Estimated by a model fitted to DFT

hexagonal CdS (11-20) on cubic antiperovskite Sr3BiN (110) by ML-r2SCAN+rVV10 => work of separation 1.21 J/m²